Estimated by a model fitted to DFT

MgO [Fm-3m], Hf on Mg's site next to interstitial F
functional: ML-predicted HSE06
association energy for Hf_Mg[1+] + F_i[1-] → (Hf_Mg–F_i)[0] (positive means attraction): 0.84 eV

hexagonal La2O3 [P-3m1], P on O's site next to Zn on La's site
functional: ML-predicted HSE06
association energy for P_O[3+] + Zn_La[1-] → (P_O–Zn_La)[2+] (positive means attraction): 2.37 eV

2H-AlN, Ti_Al-Li_i
functional: ML-HSE06
association energy for neutral defects (positive means attraction): 1.83 eV

sapphire (Al2O3), Li_Al-V_O
functional: estimated HSE06
association energy for EF at midgap (positive means attraction): 2.03 eV

4H-SiC, Au_C-Ba_Si
functional: estimated HSE06
association energy for Au_C[1+] + Ba_Si[0] → (Au_C–Ba_Si)[1+] (positive means attraction): 2.47 eV

wurtzite ZnO [P63mc], La on Zn's site next to interstitial Li
functional: surrogate HSE06
association energy for La_Zn[1+] + Li_i[1+] → (La_Zn–Li_i)[2+] (positive means attraction): -0.37 eV

Ge-I, Al_Ge-Co_i
functional: estimated HSE06
association energy for EF at the CBM (positive means attraction): 0.5 eV

cubic BAs, P_As-P_As
functional: ML-HSE06
association energy for neutral defects (positive means attraction): -0.04 eV

zincblende GaAs, La_Ga-Si_Ga
functional: ML-HSE06
association energy for La_Ga[0] + Si_Ga[1+] → (La_Ga–Si_Ga)[1+] (positive means attraction): 0.13 eV

InGaZnO4 [P2/m], Na_Ga-P_Zn, ordered alloy phase
functional: ML-estimated HSE06
association energy for neutral defects (positive means attraction): 5.22 eV

sinoite (Si2N2O), V_Si-Li_i
functional: ML-estimated HSE06
association energy for neutral defects (positive means attraction): 5.56 eV

monoclinic HfO2 [P21/c], interstitial Co next to interstitial Cr
functional: ML-HSE06
association energy for neutral defects (positive means attraction): 0.54 eV

bixbyite In2O3, Cu_i-Mn_i
functional: ML-predicted HSE06
association energy for Cu_i[1+] + Mn_i[0] + e⁻ → (Cu_i–Mn_i)[0] (positive means attraction): 0.49 eV

ZB InP, Mg_In-Na_i
functional: ML-HSE06
association energy for Mg_In[1-] + Na_i[1+] → (Mg_In–Na_i)[0] (positive means attraction): 0.39 eV

monoclinic Ga2O3, H_i-Ni_i
functional: ML-estimated HSE06
association energy for H_i[1+] + Ni_i[2+] → (H_i–Ni_i)[3+] (positive means attraction): -0.66 eV

ordered Hf0.5Zr0.5O2 [Pc], Be_Hf-Ta_Zr, ordered alloy phase
functional: ML-HSE06
association energy for Be_Hf[2-] + Ta_Zr[3-] → (Be_Hf–Ta_Zr)[5-] (positive means attraction): -0.44 eV